Estimates from a network trained on simulations for real and hypothetical materials (not first-principles results):

When a film of Fe(110) on BeO(10−10) (wurtzite type) is calculated with ML-r²SCAN+rVV10 with HSE06 band edges, the n-type Schottky barrier height is 5.1 eV. We ran ML-r²SCAN+rVV10 on Cs2GaSb2 (space group Pnma, orthorhombic) and found that its bulk elastic modulus is 14 GPa. When Fm-3m NaCl(110) on Pm-3m Ti3AlN(100) is calculated with ML-r²SCAN+rVV10 (remark: this method failed a lab check), the work of separation is 0.8 J/m^2. We ran ML-r2SCAN meta-GGA on the GaSb(100)–LaSi2 interface and found that its interface energy E_int is -0.2 J/m^2. When PbC2O4 (space group P-1) is calculated with ML-r²SCAN+rVV10 (remark: without LO-TO splitting), the maximum zone-center phonon frequency (no LO-TO splitting) is 1651 1/cm. We ran an ML model of a dielectric-dependent hybrid + SOC on the interface of LaScO3 with La0.5Y0.5Al0.5Lu0.5O3, coherently strained to (001)-oriented PbSnO3 (remark: this method failed a lab check) and found that its conduction-band edge of La0.5Y0.5Al0.5Lu0.5O3 above that of LaScO3 is 0.7 eV. When the (010) face of Si2BAs (space group I2_12_12_1, orthorhombic) (from the bulk band edges) is calculated with ML-HSE06 hybrid DFT, the valence band maximum below the vacuum level is 5.3 eV. When HfB2Pt4O13 (space group P1, triclinic) is calculated with ML-r²SCAN, quasi-harmonic to first order, the r²SCAN orientation-averaged coefficient of linear thermal expansion at 300 K is 4 ppm/°C. We ran ML-r²SCAN with HSE06's shift on amorphous Si51N33La16 oxide (remark: a learned potential made the glass; this method failed a lab check) and found that its predicted Eg (Tauc) is 5.0 eV. When CsBi4Se7 (space group P3, trigonal) is calculated with ML-HSE06 hybrid DFT, the ε_inf is 10. We ran ML-r2SCAN meta-GGA on CuCNH2S2 (space group P2_12_12_1, orthorhombic) and found that its bulk elastic modulus is 30 GPa. We ran ML-r2SCAN meta-GGA on CsRbBa3Be2Bi2O9 (space group F222) and found that its electron effective mass m* is 1.2 mₑ. We ran ML-r2SCAN meta-GGA on a-(Hf0.68Sn0.25Si0.07)O2 (remark: a learned potential made the glass) and found that its zero-frequency dielectric constant is 16. We ran ML-r2SCAN meta-GGA on the GaSb(100)–ZrN interface and found that its interface energy E_int is 1.3 J/m^2. When amorphous Si19Sb8Te28Se45 is calculated with ML-HSE06 hybrid DFT (remark: a learned potential made the glass), the predicted Eg (without band tails) is 2.0 eV. We ran ML-r2SCAN meta-GGA on the (100) surface of MnTi7Hg2 (space group I4/mmm) and found that its work function Φ is 3.8 eV. When the (10-14) surface of Ni2GaSn3 (space group R-3m) is calculated with ML-r2SCAN meta-GGA, the work function Φ is 4.4 eV. When an O self-interstitial (O_{i}) in SrMgO2 (space group P4/mmm, tetragonal) is calculated with ML-DD-RSH-CAM (remark: further charges may be stable), the (0/1-) thermodynamic transition level above the valence band edge is 2.8 eV. We ran ML-r2SCAN meta-GGA on Fe18As3P2Ru (space group I4/mmm, tetragonal) and found that its bulk elastic modulus is 153 GPa. We ran ML-r²SCAN+rVV10 on CdZnSb4 (space group P21/c) and found that its E_f is 0.0 eV per atom. We ran ML-r2SCAN meta-GGA on ordered In0.125Al0.875N (space group Cm, monoclinic) and found that its shear modulus G is 120 GPa. We ran ML-r2SCAN meta-GGA on ordered Hf0.8Ti0.2Rh (space group P4/mmm, tetragonal) and found that its shear modulus G is 37 GPa. When a film of TiAl(101) on Al2SiO5(101) (andalusite type) is calculated with ML-r²SCAN+rVV10 (remark: this method failed a lab check), the work of separation is 1.2 J/m^2. We ran ML-r²SCAN+rVV10 on CsB3H4O8 (space group Immm, orthorhombic) and found that its bulk elastic modulus is 30 GPa.